However they are worded, all statements below give machine-learned estimates of the named method's results, not calculations or measurements. Some random noise has been added.

We consider the defect in diamond-cubic Ge made by adding an extra Cr atom between lattice sites to a cluster of four B substituted next to a vacancy (remark: all defects neutral), for which the ML-predicted HSE06 stepwise interstitial binding energy is 3.8 eV.
For the (W_Ge–H_Ge) defect complex in α-germanium, we find the ML-predicted HSE06 binding energy (positive if they attract) (between neutral defects) to be 2.0 eV.
In this work, the complex binding energy (neutral pair from neutral constituents, energy cost of separating the pair) for interstitial Co next to interstitial Pd in diamond cubic Si (Fd-3m) at the ML-predicted HSE06 level is about 0.9 eV.
For a system consisting of the Si4V complex in diamond-cubic Ge with an extra Ta atom between lattice sites attached, the ML-predicted HSE06 trapping energy (energy released when the neutral cluster binds one more neutral interstitial) is 3.84 eV.
At the ML-predicted HSE06 level, the pairing energy (positive means attraction) for neutral pair from neutral constituents for interstitial Cl next to interstitial Cr in diamond cubic Si (Fd-3m) is 0.2 eV.
Going by ML-predicted HSE06, the cumulative binding energy for the N2Be2V cluster in Si (remark: all defects neutral) should be 7.9 eV.
Using ML-predicted HSE06, we find that the binding energy of the added interstitial for a complex of one vacancy and three B on adjoining lattice sites in diamond cubic Si after capturing one Au atom in an interstitial position (remark: all defects neutral) is about 4.82 eV.
If ML-predicted HSE06 is used for a Ti–Ta defect pair (Ti(Ge)–Taᵢ) in Ge, the resulting binding energy of the complex (neutral pair from neutral constituents, positive if bound) is 1.84 eV.
The value we adopt for the ML-predicted HSE06 stepwise interstitial binding energy of diamond cubic Si (#227) containing one Zr atom in an interstitial position attached to a monovacancy with two N substituted in its first shell (remark: all defects neutral) is 3.2 eV.
The interstitial detachment energy (cost of moving the added interstitial far from the cluster, all species neutral) for the vacancy-centred In2V cluster in diamond-cubic Ge (Fd-3m) after capturing the Nb_i defect, according to ML-predicted HSE06, is 2.23 eV.
